Values estimated by a neural network for real and hypothetical materials (not simulated directly)

Task: estimate the ML-HSE06 result for CrScCa3O6 (C2/m, monoclinic).
Answer: ε_∞ 3.84

Task: estimate the ML-r2SCAN result for the (010) surface of RhPd4 (Cmmm).
Answer: E_vac − E_F 4.96 eV

Task: estimate the ML model of the study of a defect (r²SCAN, against HSE06's band edges) result for H at an interstitial site (H_i) in Sn4TiO10 (P-1, triclinic) (remark: further charges may be stable).
Answer: E_f(defect) at E_F = (E_V + E_C)/2 for the most favorable chemical potentials -0.31 eV

Task: estimate the ML-r2SCAN result for the (121) surface of Sr2LaTa3O11 (Immm) (from the bulk band edges).
Answer: ionization energy 6.35 eV

Q: What does ML-r2SCAN give for Ti0.39Ta0.39Zr0.22Ox glass (remark: a learned potential made the glass)?
A: The low-frequency dielectric constant is 23.4.

Q: What does ML-r2SCAN give for MgRb2Br4(111) surface (Pbam, orthorhombic) (from the bulk band edges)?
A: The ionization energy is 6.10 eV.

Q: What does ML-HSE06 give for a substitutional Li impurity at the Ca site (LiCa) in CaSeO3 (P2_1/m, monoclinic) (remark: further charges may be stable)?
A: The acceptor level (0/-) above E_v is 0.55 eV.

Q: What does ML-HSE06 give for beta-Li3BN2?
A: The estimated band gap E_g is 4.74 eV.

Q: What does ML-r2SCAN give for PdCo3Sc28Br12Cl36 (R-3, rhombohedral)?
A: The ε_s is 9.8.

Q: What does ML-r2SCAN give for the (001) surface of BaNbH7 (P21/m) (from the bulk band edges)?
A: The ionization energy is 5.16 eV.

Q: What does ML-r²SCAN with HSE06's shift give for amorphous Ti50Ga29Si21 oxide (remark: a learned potential made the glass; this method failed a lab check)?
A: The estimated Tauc gap is 4.30 eV.

Q: What does an ML model of the study of a defect (r²SCAN+rVV10, against HSE06's band edges, with one trapped carrier's self-interaction removed) give for a substitutional Pt impurity at the Ga site (PtGa) in Ga10Ge5Te3Se2 (P-1, triclinic) (remark: further charges may be stable)?
A: The E_f(defect) at E_F = (E_V + E_C)/2 for the most favorable chemical potentials is 2.71 eV.

Q: What does ML-HSE06 give for Sr4P6ON12(100) surface (I-43m, cubic) (from the bulk band edges)?
A: The ionization energy is 5.65 eV.

Q: What does ML-r²SCAN+rVV10 give for the (110) surface of Ag3SnGe3SiP6 (I222)?
A: The ionization energy is 5.19 eV.

Q: What does ML-r²SCAN with HSE06 band edges give for B at an interstitial site (B_i) in CdP4 (P2_1/c, monoclinic) (under the most favorable growth conditions for the defect) (remark: further charges may be stable)?
A: The formation energy with the Fermi level at midgap is 2.48 eV.

Q: What does ML-r²SCAN+rVV10 give for the interface between Pb (111) and WSi2 (001) (remark: this method failed a lab check)?
A: The work of separation W_sep is 1.46 J m⁻².